Values estimated by a neural network:

1. Zr$_{6}$AgIrPd$_{4}$ (space group R3m): ML-r2SCAN ε″ (interband, 1 eV) 42.3
2. VNiGa (space group P$\bar{6}$2m): ML-r2SCAN ε″ (interband, 5 eV) 8.8
3. BaRa$_{2}$Si$_{2}$O$_{7}$ (space group Pnma): ML-HSE06 optical reflectivity at photon energies below E$_{g}$ 0.071
4. La$_{3}$Mn$_{2}$ (space group P$\bar{3}$m1): ML-r2SCAN A^U 0.54
5. rhombohedral Al$_{2}$O$_{3}$(01$\bar{1}$2) on a cubic SiC$_{2}$N$_{4}$(110) substrate: ML-r2SCAN+rVV10 with HSE06 band edges conduction band offset ΔE$_{c}$ (positive if lower in SiC$_{2}$N$_{4}$) 1.71 eV
6. Ta$_{8}$Si (space group I4/mmm): ML-r2SCAN volume-normalized absorption cross section of a small nanosphere in water (700–1350 nm) 3.95 μm²/μm³
7. Ag3Li3Sc2F12 (space group Ia-3d): ML-r2SCAN shifted to the HSE06 gap Abbe number V$_{d}$ 68
8. LaHO (space group P4/nmm): ML-r2SCAN average sound speed v$_{avg}$ 3.42 km/s